Estimates for ideal, clean interfaces

Calculations on hexagonal Zn(0001) on cubic BaF2(111) with ML-predicted r2SCAN+rVV10 (remark: this method failed a lab check: work of separation) yield a work of separation of 0.51 J/m².

With ML-predicted r2SCAN+rVV10, we obtain for monoclinic Pt3Si(110) on orthorhombic Al4CO4(010) (remark: this method failed a lab check: work of separation) a work of separation of 1.57 J/m².

With ML-predicted r2SCAN+rVV10, we obtain for tetragonal KN3(112) on cubic Ar(100) a work of separation of 0.13 J/m².

With ML-predicted r2SCAN+rVV10, we obtain for cubic Nb3Au(111) on rhombohedral Ca2PI(0001) (remark: this method failed a lab check: work of separation) a work of separation of 0.59 J/m².

With ML-predicted r2SCAN+rVV10, we obtain for tetragonal Ba2HfS4(001) on cubic SnTe(100) a work of separation of 0.5 J/m².

Calculations on Pnma LaInO3(100) on P31c Ge3N4(10-10) with ML-predicted r2SCAN+rVV10 yield a work of separation of 2.13 J/m².

With ML-predicted r2SCAN+rVV10, we obtain for hexagonal Cd(10-10) on TiO2(101) [P4_2/mnm] (remark: this method failed a lab check: work of separation) a work of separation of 0.67 J/m².

Calculations on rhombohedral RbNdS2(10-14) on cubic InSb(110) with ML-predicted r2SCAN+rVV10 yield a work of separation of 0.37 J/m².

With ML-predicted r2SCAN+rVV10, we obtain for cubic MgPd(110) on monoclinic HfS3(001) (remark: this method failed a lab check: work of separation) a work of separation of 1.18 J/m².

Calculations on cubic NaBr(100) on orthorhombic Na2PtO2(010) with ML-predicted r2SCAN+rVV10 yield a work of separation of 0.56 J/m².

Calculations on hexagonal PtSn(10-10) on hexagonal YGa2(0001) with ML-predicted r2SCAN+rVV10 yield a work of separation of 2.53 J/m².

With ML-predicted r2SCAN+rVV10, we obtain for Fm-3m NiSi2(111) on Fm-3m Ba2MgWO6(111) (remark: this method failed a lab check: work of separation) a work of separation of 1.31 J/m².